Surrogate-model predictions

estimated DFT-HSE06 predicts that vacancy-mediated fluorine diffusion on the oxygen sublattice in rutile TiO2 (q = +3) has a migration barrier of 1.06 eV.
ML-predicted DFT-HSE06 predicts that C_i migration in α-quartz SiO2 (q = +2) has a migration barrier of 1.64 eV.
ML-estimated DFT-r2SCAN gives vacancy-mediated oxygen diffusion on the carbon sublattice in 4H-SiC (q = -1) a migration barrier of 3.45 eV.
ML-estimated DFT-r2SCAN predicts that P migration by the interstitial mechanism in Ge (space group Fd-3m) (diamond-cubic, charge -1) has a migration barrier of 0.62 eV.
ML-estimated DFT-HSE06 gives Sn_i migration in bixbyite In2O3 (q = +2) a migration barrier of 1.36 eV.
ML-predicted DFT-HSE06 gives Mn migration by the interstitial mechanism in Si (space group Fd-3m) (diamond-cubic, charge +2) a migration barrier of 0.8 eV.
surrogate DFT-r2SCAN gives Si_i migration in cuprite Cu2O (q = 0) a migration barrier of 0.74 eV.
ML-predicted DFT-r2SCAN gives Hf_i migration in zinc-blende CdTe (q = +4) a migration barrier of 1.48 eV.
ML-predicted DFT-r2SCAN predicts that Se_i migration in zinc-blende GaSb (q = 0) has a migration barrier of 0.83 eV.
ML-estimated DFT-HSE06 predicts that In migration by the vacancy mechanism in HfO2 (space group P21/c) (monoclinic, on Hf's site, paired with a vacancy of Hf, charge -5) has a migration barrier of 2.32 eV.
ML-DFT-HSE06 gives Fe_i migration in zircon-type HfSiO4 (q = +2) a migration barrier of 0.6 eV.
ML-estimated DFT-HSE06 gives Ge migration by the interstitial mechanism in LiTaO3 (space group R3c) (rhombohedral, charge 0) a migration barrier of 0.78 eV.
estimated DFT-r2SCAN predicts that As_i migration in orthorhombic YF3 (q = -1) has a migration barrier of 0.68 eV.
surrogate DFT-r2SCAN gives In_i migration in wurtzite ZnO (q = +3) a migration barrier of 1.12 eV.
ML-estimated DFT-r2SCAN predicts that Pd_i migration in rutile GeO2 (q = +1) has a migration barrier of 0.44 eV.
ML-estimated DFT-HSE06 gives W_i migration in corundum Al2O3 (q = 0) a migration barrier of 2.59 eV.